Estimates for ideal, clean interfaces

Calculations on Zr-terminated CaZrO<sub>3</sub>(010) covered by Ni(111) with surrogate r²SCAN+rVV10 (remark: this method failed a lab check: a work of adhesion's change between two substrates) yield an ideal work of separation of 1.6 J/m2.